However they are worded, all statements below give machine-learned estimates of the named method's results, not calculations or measurements. Some random noise has been added.

Method: surrogate hybrid DFT (HSE06); property: incremental interstitial binding energy; structure: Mn at an interstitial site bound to a single Sb2V defect in diamond-cubic Ge (Fd-3m) (remark: all defects neutral); value: 2.8 eV.
As for a vacancy decorated with three Se and one Mg on adjacent substitutional sites in diamond-cubic Ge (Fd-3m), the vacancy-dopant cluster binding energy (amount by which the neutral cluster lies below all its isolated neutral parts) with surrogate hybrid DFT (HSE06) comes out at about 7.84 eV.
The binding energy Eb (positive if bound) for neutral pair from neutral constituents for the Al–Sc complex (Al_{Ge}–Sc_{Si}) in zinc blende Si₀.₅Ge₀.₅ (an ordered alloy), according to surrogate hybrid DFT (HSE06), is about 0.61 eV.
In this work, the pairing energy (neutral defects, > 0 is attractive) for Ba on Si's site next to Co on Ge's site in zinc-blende SiGe (F-43m, an ordered alloy) at the surrogate hybrid DFT (HSE06) level is about 1.5 eV.
Evaluating the interstitial trapping energy for an interstitial W atom trapped by the dopant-decorated vacancy SV in diamond-cubic Ge (Fd-3m) (remark: all defects neutral) with surrogate hybrid DFT (HSE06) gives 2.7 eV.
When Y on a lattice site next to Sn on a lattice site (Y_Ge–Sn_Ge) in germanium is treated with surrogate hybrid DFT (HSE06), the binding energy E_b for neutral pair from neutral constituents (positive if bound) is 1.04 eV.
Property: binding energy (positive if they attract) (between neutral defects); system: the Au_Ge-Ni_Ge complex in zinc blende Si₀.₅Ge₀.₅ (an ordered alloy); surrogate hybrid DFT (HSE06) value: 0.2 eV.
When the Al-Cu pair (AlSi–CuSi) in silicon is treated with surrogate hybrid DFT (HSE06), the binding energy Eb (isolated defects minus complex) for neutral pair from neutral constituents is 0.52 eV.
System: a pair made of a substitutional Mg atom and Cu in an interstitial position in Ge; functional: surrogate hybrid DFT (HSE06); binding energy (positive if they attract) (between neutral defects): 2.1 eV.
With the surrogate hybrid DFT (HSE06) functional, the total association energy (energy released when the vacancy and all dopants come together, all species neutral) for a cluster of one Al and three Sn substituted next to a vacancy in diamond-cubic Ge (Fd-3m) works out to 2.1 eV.
The predicted binding energy Eb (neutral pair from neutral constituents, positive means attraction) for Cd on Ge's site next to Zr on Ge's site in diamond-cubic Ge (Fd-3m), using surrogate hybrid DFT (HSE06), is about 0.7 eV.
Surrogate hybrid DFT (HSE06) predicts the binding energy Eb (neutral pair from neutral constituents, positive if bound) for the Sb–Nb complex (Sb_Si–Nb_Si) in silicon-I to be about 1.37 eV.
Note that the surrogate hybrid DFT (HSE06) E_b for neutral defects (positive = bound) for F on Ge's site next to Y on Ge's site in zinc-blende SiGe (F-43m, an ordered alloy) is 3.35 eV.
With surrogate hybrid DFT (HSE06), the neutral-interstitial binding energy for the vacancy-centred Ga4V cluster in diamond cubic Si with an extra Cr atom between lattice sites attached is 1.7 eV.
The Eb for neutral defects (energy cost of separating the pair) for a C(Ge)-Mg(Si) pair in zinc-blende Si0.5Ge0.5 (chemically ordered alloy), according to surrogate hybrid DFT (HSE06), is 1.2 eV.
Going by surrogate hybrid DFT (HSE06), the interstitial-to-cluster binding energy for an interstitial N atom bound to the vacancy-centred Bi4V cluster in diamond-cubic germanium (remark: all defects neutral) should be 1.0 eV.
We report the surrogate hybrid DFT (HSE06) pair binding energy (neutral defects, positive if bound) for a nickel interstitial defect next to substitutional yttrium in Ge as about 2.2 eV.
